Values estimated by a neural network for possibly hypothetical materials.

At the ML-r2SCAN level, CaZrRh2 [P4/mmm, tetragonal] shows a first (lowest) plasmon energy of 11.4 eV.

According to ML-r2SCAN, LiMgPt2Ga2 [P-3m1, trigonal] has a first (lowest) plasmon energy of 15.6 eV.

At the ML-r2SCAN level, CaPd2Zn [Cmcm, orthorhombic] shows a first (lowest) plasmon energy of 9.0 eV.

According to ML-r2SCAN, Y4Ti10Mn2In5Ir2 [P4/mmm, tetragonal] has a first (lowest) plasmon energy of 13.9 eV.

According to ML-r2SCAN, Zr2RuSb2 [Pn-3m, cubic] has a first (lowest) plasmon energy of 17.2 eV.

According to ML-r2SCAN, V4Si [R32, rhombohedral] has a first (lowest) plasmon energy of 21.2 eV.

At the ML-r2SCAN level, TaIr4V [F-43m, cubic] shows a first (lowest) plasmon energy of 14.2 eV.

According to ML-r2SCAN, Zr6In2CS3 [C2/m] has a first (lowest) plasmon energy of 17.4 eV.

At the ML-r2SCAN level, Zr2VNi [F222] shows a first (lowest) plasmon energy of 15.8 eV.

According to ML-r2SCAN, Sc3Ag2Au [P4/mmm, tetragonal] has a first (lowest) plasmon energy of 11.4 eV.

At the ML-r2SCAN level, LaRhGa2Si [Imm2, orthorhombic] shows a first (lowest) plasmon energy of 14.5 eV.

At the ML-r2SCAN+rVV10 level, AgPbTe2 [Immm, orthorhombic] shows a first (lowest) plasmon energy of 13.9 eV.

At the ML-r2SCAN level, YOs2Ga4 [I4/mmm, tetragonal] shows a first (lowest) plasmon energy of 17.3 eV.

According to ML-r2SCAN, Ta2V2Rh [I4/mmm, tetragonal] has a first (lowest) plasmon energy of 15.7 eV.

At the ML-r2SCAN level, Ca4AlZn14In [P-4m2] shows a first (lowest) plasmon energy of 12.0 eV.

According to ML-r2SCAN, RhIrPd2 [R3m, rhombohedral] has a first (lowest) plasmon energy of 10.9 eV.

At the ML-r2SCAN level, Ca6Al5Cr10Rh3Au6 [Ibam, orthorhombic] shows a first (lowest) plasmon energy of 12.9 eV.

At the ML-r2SCAN level, YCu6Zn6 [Immm, orthorhombic] shows a first (lowest) plasmon energy of 12.7 eV.

According to ML-r2SCAN, Mg6Ni2In [Immm, orthorhombic] has a first (lowest) plasmon energy of 11.7 eV.

At the ML-r2SCAN level, CaMg5Al2 [Immm, orthorhombic] shows a first (lowest) plasmon energy of 11.6 eV.

According to ML-r2SCAN, LuCoGe [P63/mmc, hexagonal] has a first (lowest) plasmon energy of 16.7 eV.

At the ML-r2SCAN level, Ta5Mn3Si8Sb [P-31m, trigonal] shows a first (lowest) plasmon energy of 20.5 eV.

At the ML-r2SCAN level, HfCoRu2C [P4/mmm, tetragonal] shows a first (lowest) plasmon energy of 14.3 eV.

At the ML-r2SCAN level, RuYPdAl [Amm2, orthorhombic] shows a first (lowest) plasmon energy of 14.1 eV.